Learned estimates of DFT results for materials that may not exist (not simulated directly):

Mn (P4132), dilute Ca solute
functional: ML-DFT-r2SCAN
enthalpy of solution from the pure element: 1.7 eV

amorphous Ga0.19Sn0.11In0.06Se0.64
functional: ML-DFT-r2SCAN
remark: a learned potential made the glass
static dielectric constant: 16